Predictions of a model fitted to DFT for materials that may not exist

Calculations on Sc3Ti15Ga2N20 [Pm-3m] with ML-GGA-PBEsol yield a bulk modulus B of 272 GPa.
With ML-r²SCAN, we obtain for Pu3MnZn8Pd [P21] a bulk modulus B of 79 GPa.
Calculations on FeInCu2O8 [C2/m] with ML-r²SCAN+U yield a bulk modulus B of 141 GPa.
With ML-r²SCAN, we obtain for La3RhIn3Si2 [P-62m] a bulk modulus B of 77 GPa.
With ML-r²SCAN, we obtain for Fr3Pb2F7 [P1] a bulk modulus B of 24 GPa.
With ML-GGA-PBEsol, we obtain for HfWIr2Pt4 [I4/mmm] a bulk modulus B of 304 GPa.
With ML-r²SCAN, we obtain for Hf(P2S6)2 [I41/a] a bulk modulus B of 18 GPa.
With ML-r²SCAN, we obtain for Zr2Ti10B2Ru7W [R3m] a bulk modulus B of 201 GPa.
Calculations on La3Ga5O12 [Ia-3d] with ML-GGA-PBEsol yield a bulk modulus B of 155 GPa.
Calculations on Ti2NbPd [P4/mmm] with ML-r²SCAN+rVV10 yield a bulk modulus B of 160 GPa.
With ML-r²SCAN, we obtain for Sr2PtScO6 [C2/m] a bulk modulus B of 164 GPa.
Calculations on DyIrSi3 [I4mm] with ML-r²SCAN yield a bulk modulus B of 142 GPa.